Estimates for ideal, clean interfaces

cubic Ba<sub>3</sub>SnO(100) deposited on cubic Rh<sub>2</sub>P(110) was studied in estimated r2SCAN+rVV10, where its work of separation W<sub>sep</sub> equals 1.99 J/m².
Within estimated r2SCAN+rVV10, a Sr(001)/K2NiF4-type Sr<sub>2</sub>TiO<sub>4</sub>(001) stack (remark: this method failed a lab check: a work of adhesion's change between two substrates) is found to have a work of separation W<sub>sep</sub> of 0.57 J/m².
Within estimated r2SCAN+rVV10, cubic Ni<sub>3</sub>Si(100) deposited on cubic BaS(100) (remark: this method failed a lab check: work of separation) is found to have a work of separation W<sub>sep</sub> of 1.54 J/m².
cubic Ta(110) deposited on hexagonal BaAgSb(0001) was studied in estimated r2SCAN+rVV10 (remark: this method failed a lab check: work of separation), where its work of separation W<sub>sep</sub> equals 0.7 J/m².
Within estimated r2SCAN+rVV10, P63/mmc Ta2AlC(0001) on Pm-3m ZrIr3(100) is found to have a work of separation W<sub>sep</sub> of 7.07 J/m².
Within estimated r2SCAN+rVV10, a Ru(0001)/ZrO<sub>2</sub>(001) (baddeleyite type) stack (remark: this method failed a lab check: a work of adhesion's change between two substrates) is found to have a work of separation W<sub>sep</sub> of 1.69 J/m².
Within estimated r2SCAN+rVV10, cubic PrMg(111) deposited on cubic Fe(100) is found to have a work of separation W<sub>sep</sub> of 2.92 J/m².
cubic PrMg(100) deposited on trigonal Rb<sub>2</sub>PtC<sub>2</sub>(10-10) was studied in estimated r2SCAN+rVV10 (remark: this method failed a lab check: work of separation), where its work of separation W<sub>sep</sub> equals 0.25 J/m².
Within estimated r2SCAN+rVV10, cubic YPt<sub>2</sub>(111) deposited on orthorhombic NdGaO<sub>3</sub>(110) (remark: this method failed a lab check: work of separation) is found to have a work of separation W<sub>sep</sub> of 2.55 J/m².
cubic Li(100) deposited on cubic Ta(110) was studied in estimated r2SCAN+rVV10, where its work of separation W<sub>sep</sub> equals 1.97 J/m².
cubic YbIn(110) deposited on tetragonal Cu<sub>2</sub>HgSiTe<sub>4</sub>(110) was studied in estimated r2SCAN+rVV10 (remark: this method failed a lab check: work of separation), where its work of separation W<sub>sep</sub> equals 1.76 J/m².
hexagonal TiSe(10-10) deposited on tetragonal Sr<sub>2</sub>Nb<sub>5</sub>O<sub>9</sub>(001) was studied in estimated r2SCAN+rVV10, where its work of separation W<sub>sep</sub> equals 0.82 J/m².